{"compound": "GaNb electrode on amorphous ZrO2", "method": "ML-r2SCAN", "remark": "a learned potential made the glass; this method failed a lab check", "effective work function [eV]": 4.1}
{"compound": "largely disordered LuTi electrode on amorphous Al2O3, interfacial oxygen 2 nm⁻²", "method": "ML-r2SCAN", "remark": "a learned potential made the glass; this method failed a lab check", "effective work function [eV]": 3.3}
{"compound": "PdSc on amorphous Al2O3", "method": "ML-r2SCAN", "remark": "a learned potential made the glass; this method failed a lab check", "effective work function [eV]": 3.6}
{"compound": "In3Ru electrode on amorphous HfO2", "method": "ML-r2SCAN", "remark": "a learned potential made the glass; this method failed a lab check", "effective work function [eV]": 3.9}